Surrogate-model predictions

Q: What does ML-predicted HSE06 give for the Lu_Si-Cl_i complex in 4H-SiC?
A: The binding energy evaluated at the valence band's top is 0.7 eV.

Task: estimate the surrogate r2SCAN result for Ta migration by the vacancy mechanism in ZrO2 in P42/nmc (tetragonal, on Zr's site, paired with a vacancy of Zr, charge -3).
Answer: migration barrier 3.45 eV

Task: estimate the ML-HSE06 result for C on S's site next to Ge on Mo's site in 2H-MoS2.
Answer: E_B (neutral) 0.34 eV

Task: estimate the ML-predicted r2SCAN result for manganese migration by the interstitial mechanism in GeO2 in P42/mnm (rutile, charge +2).
Answer: migration enthalpy 0.59 eV